# Output of a DFT surrogate for real and hypothetical materials

formula	symmetry	case	method	remark	result
Hg0.5Cd0.5S0.625Se0.375/In0.6875Al0.0625Ga0.25P on GaAs(001)	-	-	ML-HSE06 + spin-orbit coupling	this method failed a lab check	VBO (Hg$_{0.5}$Cd$_{0.5}$S$_{0.625}$Se$_{0.375}$ relative to In$_{0.6875}$Al$_{0.0625}$Ga$_{0.25}$P) -0.12 eV
As$_{2}$La$_{3}$Sb	Imm2, No. 44	-	ML-r²SCAN+rVV10	-	enthalpy of formation -1.68 eV atom⁻¹
BeB2C2	Pmmn	(001) surface	ML-r²SCAN	-	γ$_{surf}$ 1.20 J/m^2
FeMg$_{5}$Zn$_{6}$(112)	Cmmm, No. 65	-	ML-r²SCAN	-	γ$_{surf}$ 0.92 J/m^2
TiSi$_{2}$(010) (Cmcm) on top of tetragonal HfO$_{2}$(101)	-	-	ML-r²SCAN+rVV10 with HSE06 band edges	this method failed a lab check	electron injection barrier 1.80 eV
Al$_{6}$NiO$_{12}$Ru(10-10)	R-3, No. 148	-	ML-r²SCAN	-	γ$_{surf}$ 1.92 J/m^2
ordered Ga$_{0.125}$Al$_{0.875}$Sb	P3m1, No. 156	-	ML-r²SCAN+rVV10	without LO-TO splitting	maximum zone-center phonon frequency (no LO-TO splitting) 342 cm⁻¹
AsLiO$_{5}$Ti	Pnma, No. 62	-	ML-HSE06	-	ε$_{inf}$ 3.44
ZrC(100)/GeSe monolayer	-	-	ML-r²SCAN+rVV10 with HSE06 band edges	this method failed a lab check	electron injection barrier 1.08 eV
Co4Ni2Ir6Os3	I-4m2	-	ML-r²SCAN	-	bulk modulus K 306 GPa
amorphous HfO$_{2}$/V$_{3}$Al interface	-	-	ML-r²SCAN	a learned potential made the glass; this method failed a lab check	effective metal work function 3.71 eV
Fe$_{6}$InPd$_{6}$Pt$_{2}$Zn$_{6}$	P2/m, No. 10	-	ML-r²SCAN	-	shear modulus μ 50 GPa
YPd3 on CdTe(001)	-	-	ML-r²SCAN with HSE06 band edges	this method failed a lab check	electron injection barrier 0.21 eV
33.3Ta$_{2}$O$_{5}$·25.4La$_{2}$O$_{3}$·41.3GeO$_{2}$ glass	-	-	ML-r²SCAN+rVV10	a learned potential made the glass	Young's modulus (Y) 81 GPa
CaO$_{6}$SbV	P-31c, No. 163	-	ML-r²SCAN	-	enthalpy of formation -2.36 eV atom⁻¹
Se$_{4}$Zr$_{5}$	I4/m, No. 87	-	ML-r²SCAN	-	plasma frequency ω$_{p}$ 2.52 eV
CoPt$_{3}$Si$_{4}$	P2$_{1}$/m, No. 11	neutral silicon vacancy, Si-rich	ML-r²SCAN	-	ΔE$_{f}$ 1.00 eV
β-Al0.25Lu1.75O3/β-Al0.5In0.25Ga1.25O3 on β-Al0.25In0.25Ga1.5O3(010)	-	-	an ML model of a dielectric-dependent hybrid + spin-orbit coupling	this method failed a lab check	CBO (β-Al$_{0.5}$In$_{0.25}$Ga$_{1.25}$O$_{3}$ relative to β-Al$_{0.25}$Lu$_{1.75}$O$_{3}$) -1.38 eV
MnO$_{4}$Tl	Cmcm, No. 63	-	ML-r²SCAN+U	-	electron effective mass m* 1.47 m_e
BC$_{3}$Ga$_{3}$	P6$_{3}$/mmc, No. 194	-	ML-HSE06+D3	-	predicted band gap 2.11 eV
CaGe$_{2}$O$_{5}$(10-1)/AlN(10-10) heterostructure	-	-	ML-r²SCAN+rVV10 with HSE06 band edges	-	VBO (CaGe$_{2}$O$_{5}$ relative to AlN) -1.14 eV
PdAs$_{2}$(110) on top of rutile-type TeO$_{2}$(100)	-	-	ML-r²SCAN+rVV10 with HSE06 band edges	this method failed a lab check	electron injection barrier 0.84 eV
O$_{6}$ReZn$_{3}$	R-3, No. 148	-	ML-r²SCAN	-	electron effective mass m* 2.8 m_e
W$_{46}$Si$_{21}$H$_{33}$ glass (density 1.772 g/cm³)	-	-	ML-r²SCAN+rVV10	a learned potential made the glass	formation energy per atom 0.29 eV atom⁻¹